Machine-learning estimates, not calculations

Compound; Space group; Case; Theory; Result
diamond cubic Si; Fd-3m; Pd in place of one Si atom paired with a C_i interstitial; ML-estimated HSE06; neutral complex dissociation energy 1.6 eV
wurtzite AlN; P63mc; Na interstitial as a nearest neighbour of interstitial K; ML-HSE06; binding energy of the +2 complex -0.32 eV
polar orthorhombic HfO2; -; O on Hf's site next to a vacancy of Hf; ML-estimated HSE06; association energy for O_Hf(+1) + v_Hf(0) → O_Hf–v_Hf(+1) 1.17 eV
rutile GeO2; P42/mnm; Mo on Ge's site next to W on Ge's site; estimated HSE06; binding energy of the pair in charge state +4 -1.23 eV
monoclinic ZrO2; -; Mo_Zr-O_i complex; surrogate HSE06; complex binding energy for total charge +2 -0.14 eV
bulk 2H-MoS2; -; C_S-O_i complex; surrogate HSE06; binding energy with the Fermi level at the valence band's top 1 eV
germanium; -; Bi substituting for Ge next to O at an interstitial site; ML-HSE06; energy gain upon Bi_Ge(+1) + O_i(0) → Bi_Ge–O_i(+1) 0.01 eV
4H-SiC; -; complex of C replacing a Si atom and Ru in place of one C atom; surrogate HSE06; binding energy of the +3 complex 2.01 eV